| Compound | Symmetry | System | Theory | Remark | Result |
|---|---|---|---|---|---|
| AgGaSn2 | Imm2 | - | ML-DFT (r2SCAN) | - | room-temperature resistivity 16 uOhm cm |
| tetragonal ScTaSi2O8 | I-4m2 | substitutional nitrogen impurity at the oxygen site | ML-DD-RSH-CAM | further charges may be stable | (0/−1) defect level above the top of the valence band 3.5 eV |
| ZrSc3 | Fm-3m | - | ML-DFT (r2SCAN) | - | orientation-averaged linear expansion coefficient α(300 K) 10 ppm/K |
| Ca-doped Al at 500 K | - | - | ML-DFT (r2SCAN) | - | Gibbs free energy of grain boundary segregation -1.1 eV |
| PdGa2 | Pnnm | (101) surface | ML-RPBE | - | work function φ 4.2 eV |
| hexagonal BaGeTeO6 | P-6c2 | substitutional yttrium impurity at the barium site, at the defect's most favorable μ limit | ML-r2SCAN with HSE06 band edges | further charges may be stable | formation energy with the Fermi level at midgap 1.1 eV |
| stack with a mixed oxide of zirconium (75%) and tin (25%) between amorphous SiO2 and amorphous HfO2 | - | - | ML-DFT (r2SCAN) | a learned potential made the glass; this method failed a lab check; the HfO2 is largely crystalline | V_t shift -0.14 V |
| rhombohedral K4SrI6(21-31) surface | R-3c | from the bulk band edges | ML-r2SCAN+rVV10 | - | E_vac − E_VBM 5.9 eV |
| rhombohedral Pt2Hf5N3(0001) surface | R-3m | - | ML-DFT-PBEsol | - | surface energy 2.1 J/m² |
| trigonal YSc7MnPd7 | P3m1 | - | ML-DFT (r2SCAN) | - | estimated energy band gap 0.0 eV |
| trigonal TbHf4Ge4Mo2 | P-3m1 | - | ML-DFT (r2SCAN) | - | bulk elastic modulus 145 GPa |
| NbSiTeWAu | R-3m | (10-10) surface | ML-r2SCAN+rVV10 | - | surface energy 1.3 J/m² |
| monoclinic Sc2SnO5 | P21/c | - | ML-DFT (r2SCAN) | - | κ_L (avg., isotopically pure, 300 K, r2SCAN-BTE) 6 W/(m·K) |
| melt-quenched amorphous Si0.66Ti0.19B0.15O1.925 | - | - | ML-DFT (r2SCAN) | a learned potential made the glass | ε_s 5.0 |
| hexagonal La8CoRhPd2 | P-6c2 | - | ML-DFT (r2SCAN) | - | formation energy -0.4 eV/atom |
| Sr2Lu6Be3O18 | P3m1 | - | ML-DFT (r2SCAN) | - | bulk elastic modulus 139 GPa |